formula; symmetry; case; functional; remark; result
Ca1 In4 O8 Sc1; R3m, #160; neutral O vacancy, O-rich chemical potentials; ML-r²SCAN; -; defect formation energy 3.38 eV
AgTaxNb1−xO3 (x = 0.75)–BaxPb1−xSnO3 (x = 0.5) heterointerface, coherently strained to (001)-oriented Sr0.5Pb0.5Zr0.5Sn0.5O3; -; -; an ML model of a dielectric-dependent hybrid + spin-orbit coupling; this method failed a lab check; hole barrier from the first layer into the second 0.56 eV
O3 Ti1 Zn1; P-1, #2; neutral Zn vacancy, Zn-rich chemical potentials; ML-r²SCAN; -; defect formation energy 6.36 eV
NiSi2/InP(110) interface; -; -; ML-r²SCAN; -; interface energy 0.95 J/m²
α-Bi2Mo3O12; -; O-site N; ML-r2SCAN with HSE06 band edges; further charges may be stable; transition level above valence band (+1/0) 1.05 eV
amorphous Ge23P6Se71 (at.%); -; -; ML-r2SCAN+rVV10; a learned potential made the glass; density 4.04 g/cm³
fcc Ga; -; Mo as a dilute alloying solute; ML-r²SCAN; -; heat of solution from its element 0.18 eV
SrO(100) contacted by Pd5B2(100); -; -; ML-r2SCAN+rVV10 with HSE06 band edges; this method failed a lab check; electron barrier 2.09 eV
PtP2(100) on top of Si(100), fit 2; -; -; ML-r2SCAN+rVV10 with HSE06 band edges; -; valence offset (film less substrate) -0.34 eV
Al4 As1 Ba3 Bi6 K3; C2/m, #12; -; ML-r2SCAN+rVV10; -; hole mass 0.45 m_e
Ge3 Nb12 P1; Pmmm, #47; -; ML-r²SCAN; -; estimated band gap 0.00 eV
Gd1 Ge1 K2 N3(11-1); C2/m, #12; -; ML-r2SCAN+rVV10; -; ionization potential 2.38 eV
Bi1 Mo1 O4; P2_1/c, #14; -; ML-HSE06; -; estimated band gap 1.45 eV
RbLaS2(0001) on top of Zn2SiO4(21-31); -; -; ML-r2SCAN+rVV10 with HSE06 band edges; -; valence offset (film less substrate) 2.66 eV
SiSe; R3m; -; ML-r2SCAN+D4; -; energy of formation -0.04 eV per atom
NaCe2Zn2Ga9; Immm; -; ML-r²SCAN; -; shear modulus 39.0 GPa
La2OF4; R-3m; (0001) surface; ML-r2SCAN+rVV10; -; ionization potential 6.77 eV
Mg1 O9 Sb2 Sr1 Ti1; Cm, #8; -; ML-PBEsol; -; energy of formation -2.27 eV per atom
ordered Ge0.5Si0.5S2; P2_1/c, #14; -; ML-r²SCAN; -; bulk modulus 10.5 GPa
Ag2Sb7O10; Fm-3m; -; ML-PBEsol; -; estimated band gap 0.00 eV
Ca1 F2 O2 Sr2; Cmce, #64; -; ML-r²SCAN; -; bulk modulus 77 GPa
PtCoO2(01-12) deposited on SrN6(011); -; -; ML-r2SCAN+rVV10; this method failed a lab check; work of separation 0.80 J/m²
1L-MoSi2N4 on a Pt(110) electrode; -; -; ML-r2SCAN+rVV10 with HSE06 band edges; this method failed a lab check; electron barrier 0.45 eV
Ba1 Cu2; P6_3/mmc, #194; neutral Cu vacancy, Cu-rich chemical potentials; ML-r2SCAN+rVV10; -; defect formation energy 0.21 eV